Calculated results with some random noise added

α-Al2O3 [R-3c], nearest-neighbor Mg_Al–Cu_i pair by approximate HSE (remark: Mg_Al–Cu_i can rearrange into a lower defect) => pair binding energy ((Mg_Al–Cu_i)^{+} formed from Mg_Al^{-} + Cu_i^{2+}, energy released on pairing) 1.54 eV